Properties predicted by machine learning for materials that may not exist (not first-principles results)

compound; space group; system; theory; remark; result
Re2N(001) surface; I41/amd; -; ML-RPBE; -; DFT-RPBE adsorption energy E_ads of H -0.33 eV
GdNa3Br6(20-1) surface; C2; -; ML-r2SCAN+rVV10; -; surface energy 0.23 J/m²
Mg2SnO4; Fd-3m; -; ML-r2SCAN meta-GGA; -; lattice contribution to the thermal conductivity at 300 K (directional average, single isotope per element, r2SCAN + BTE) 27.2 W/mK
KNaWSe5; P1; -; ML-r2SCAN+rVV10; without LO-TO splitting; highest phonon wavenumber at q = 0 (without LO–TO splitting) 313 1/cm
crystalline CrNb gate on amorphous Al2O3, with 4.5 interfacial O atoms per nm²; -; -; ML-r2SCAN meta-GGA; "a learned potential made the glass; this method failed a lab check"; effective work function of the metal on the dielectric 4.11 eV
ML MoSSe (Se side down)/Tl(0001); -; -; ML-r2SCAN+rVV10 with HSE06 band edges; this method failed a lab check; electron barrier height 0.45 eV
junction between GaAs0.75Sb0.25 and In0.9375Al0.0625P on GaAs(001); -; -; ML-HSE06 with spin–orbit coupling; this method failed a lab check; electron barrier from GaAs0.75Sb0.25 into In0.9375Al0.0625P -0.08 eV
WMoSe4; P-6m2; substitutional F on the Se site (F_Se); ML-r2SCAN+rVV10 with HSE06 band edges; further charges may be stable; acceptor level (0/1-) above E_v 1.42 eV
Mn3TeO8; Cmc21; -; ML-HSE06 hybrid DFT; -; predicted electronic band gap 2.51 eV
La2Ni2Ga2C; C2/m; (20-1) surface; ML-r2SCAN meta-GGA; -; vacuum work function 3.07 eV
Ga(010)/ScPO4(100) interface; -; -; ML-r2SCAN+rVV10 with HSE06 band edges; -; electron barrier height 2.05 eV
Zr3YC2(10-10) surface; R-3; -; ML-r2SCAN meta-GGA; -; vacuum work function 3.05 eV